ML estimates (not calculations):

According to ML-r2SCAN+U+rVV10, Fr2LiPuBr6 (space group Fm-3m) (at 300 K) has a monoisotopic lattice thermal conductivity of 0.6 W m⁻¹ K⁻¹.
At the ML-DFT (r2SCAN) level, Cs4MgIn2Si20 (space group P42/mmc) (temperature: 300) shows a r2SCAN-BTE orientationally averaged lattice thermal conductivity at room temperature in the isotopically pure limit of 5 W m⁻¹ K⁻¹.
At the ML-r2SCAN+rVV10 level, AgCdAlS3 (space group Cm, monoclinic) (for T = 300 K) shows a monoisotopic lattice thermal conductivity of 1.5 W m⁻¹ K⁻¹.
According to ML-r2SCAN+U, Ca3FeRhI6 (space group R-3c, rhombohedral) (for T = 300 K) has a monoisotopic lattice thermal conductivity of 0.6 W m⁻¹ K⁻¹.
According to ML-DFT (r2SCAN), Sr2Si (space group Pnma, orthorhombic) (for T = 300 K) has a monoisotopic lattice thermal conductivity of 1.6 W m⁻¹ K⁻¹.
At the ML-r2SCAN+rVV10 level, Ca3Mg2O4Br2 (space group I4/mmm, tetragonal) (for T = 300 K) shows a monoisotopic lattice thermal conductivity of 6 W m⁻¹ K⁻¹.
At the ML-DFT (r2SCAN) level, Cr2Cu5Si3Ge2S14 (space group P-1, triclinic) shows a r2SCAN-BTE orientationally averaged lattice thermal conductivity at room temperature in the isotopically pure limit of 3 W m⁻¹ K⁻¹.
According to ML-DFT (r2SCAN), Ni2TiO4 (space group P4322, tetragonal) (for T = 300 K) has a monoisotopic lattice thermal conductivity of 14 W m⁻¹ K⁻¹.
According to ML-DFT (r2SCAN), LiMg4P3 (space group Cmcm) (temperature: 300) has a r2SCAN-BTE orientationally averaged lattice thermal conductivity at room temperature in the isotopically pure limit of 2.9 W m⁻¹ K⁻¹.
According to ML-DFT (r2SCAN), C7H7NO3 (space group P-1, triclinic) (for T = 300 K) has a monoisotopic lattice thermal conductivity of 1.8 W m⁻¹ K⁻¹.
At the ML-r2SCAN+rVV10 level, Mg5Zn7Sn6Sb7N9 (space group P-1, triclinic) shows a r2SCAN-BTE orientationally averaged lattice thermal conductivity at room temperature in the isotopically pure limit of 2.8 W m⁻¹ K⁻¹.
At the ML-DFT (r2SCAN) level, GdNb7O19 (space group P1, triclinic) (temperature: 300) shows a r2SCAN-BTE orientationally averaged lattice thermal conductivity at room temperature in the isotopically pure limit of 2.6 W m⁻¹ K⁻¹.
At the ML-DFT (r2SCAN) level, GaRhO3 (space group R3c, rhombohedral) (temperature: 300) shows a r2SCAN-BTE orientationally averaged lattice thermal conductivity at room temperature in the isotopically pure limit of 23 W m⁻¹ K⁻¹.
At the ML-r2SCAN+rVV10 level, Ca3Cu2I5N (space group Cmc21) (at 300 K) shows a monoisotopic lattice thermal conductivity of 0.7 W m⁻¹ K⁻¹.
According to ML-DFT (r2SCAN), SrCaRaF6 (space group P-31c, trigonal) (for T = 300 K) has a monoisotopic lattice thermal conductivity of 1.5 W m⁻¹ K⁻¹.
At the ML-DFT (r2SCAN) level, Cs2Zn2InAlS6 (space group C2/c) (temperature: 300) shows a r2SCAN-BTE orientationally averaged lattice thermal conductivity at room temperature in the isotopically pure limit of 0.7 W m⁻¹ K⁻¹.
According to ML-DFT (r2SCAN), ordered LiHg0.75Zn0.25In0.5Al0.5Te3 (space group C2/c, monoclinic) has a r2SCAN-BTE orientationally averaged lattice thermal conductivity at room temperature in the isotopically pure limit of 0.8 W m⁻¹ K⁻¹.
At the ML-DFT (r2SCAN) level, MgCd2P2 (space group P3m1, trigonal) (for T = 300 K) shows a monoisotopic lattice thermal conductivity of 1.2 W m⁻¹ K⁻¹.
At the ML-DFT (r2SCAN) level, MgNb2O6 (space group R3, rhombohedral) (temperature: 300) shows a r2SCAN-BTE orientationally averaged lattice thermal conductivity at room temperature in the isotopically pure limit of 6 W m⁻¹ K⁻¹.
According to ML-r2SCAN+rVV10, Na2Pt3W5Se8S6 (space group P-3) has a r2SCAN-BTE orientationally averaged lattice thermal conductivity at room temperature in the isotopically pure limit of 4 W m⁻¹ K⁻¹.
At the ML-DFT (r2SCAN) level, MgH2F6 (space group C2/c) (temperature: 300) shows a r2SCAN-BTE orientationally averaged lattice thermal conductivity at room temperature in the isotopically pure limit of 2.7 W m⁻¹ K⁻¹.
According to ML-r2SCAN+U, Co6TcO8 (space group Fm-3m, cubic) (for T = 300 K) has a monoisotopic lattice thermal conductivity of 10 W m⁻¹ K⁻¹.
According to ML-DFT (r2SCAN), Pb2Al2Si2O9 (space group Pbcn, orthorhombic) has a r2SCAN-BTE orientationally averaged lattice thermal conductivity at room temperature in the isotopically pure limit of 2.6 W m⁻¹ K⁻¹.
At the ML-r2SCAN+rVV10 level, Sc2Pt3Sb2O12 (space group C2/m, monoclinic) (temperature: 300) shows a r2SCAN-BTE orientationally averaged lattice thermal conductivity at room temperature in the isotopically pure limit of 19 W m⁻¹ K⁻¹.